Estimates, from a fitted model

Each compound, then its ML-estimated formation energy [eV/atom]
Fe$_2$TiCl$_2$O$_4$ is -2.01
GdSiO$_4$ is -3.48
Pd$_8$Fe is -0.09
Zn$_2$Si is -0.06
Sn$_2$C$_3$Cl$_2$O$_9$ is -1.51
Pr$_3$Si$_2$O$_8$I is -3.39
sodium hafnate is -2.91
AlS$_8$Ta$_4$ is -1.22
Sn$_3$FeBr$_6$Cl$_2$ is -0.89
SmIO is -2.99
Y$_{0.92}$Ca$_{0.08}$CrO$_3$ is -3.20
Te$_{0.61}$Se$_{0.39}$ is -0.03
Rb2Mo4O13 is -2.05
AgO$_2$ (space group P6/mmm, no. 191) is 0.09
Fe2.81Al0.04Ga0.04O4 is -1.72
Li6Mn3As4 is -0.65